Estimates, from a fitted model

Columns: ML-estimated band-gap energy [eV]; ML-estimated atomic volume Ω [Å³ per atom]; ML-estimated ΔH_f [eV per atom]; ML-estimated Debye temperature [kelvin]
GaAs0.9Bi0.1 (F-43m, no. 216) 0.8 23.4 -0.36 310
TeAsI 1.3 32.0 -0.11 150
AgVCs2S2Se2 1.6 32.1 -1.0 150
ScTl0.95Cu0.05S2 1.5 22.6 -1.5 260
GaZn2NaS4 3.5 21.1 -1.1 300
Ag0.95Cu0.05Zn3TaS4 2.3 20.9 -0.77 230
Sr2MgSi1.6Hf0.4O7 6.7 13.27 -3.4 510
TaHS2 2.7 15.08 -1.0 290